Estimates from a network trained on simulations for materials that may not exist.

Formula	Space group	Theory	Predicted band gap with SOC [eV]
Ca2Pt4Zr5	No. 30	ML-r2SCAN	0.00